Estimates, from a fitted model

material=Sr<sub>0.9</sub>Ca<sub>0.1</sub>BiO<sub>3</sub>, property=ML-estimated band gap E_g, value=1.53 eV
The ML-estimated band gap energy of Al<sub>0.99</sub>Zn<sub>0.01</sub>Sb<sub>0.99</sub>Te<sub>0.01</sub> at room temperature is 1.33 eV.
At 300 K, Pr<sub>0.4</sub>Nd<sub>0.6</sub>ScO<sub>3</sub> has an ML-estimated energy gap of 5.35 electron volts.
A: Cr<sub>0.8</sub>Al<sub>0.2</sub>PbF<sub>7</sub> has an ML-estimated band gap of 2.29 electronvolts.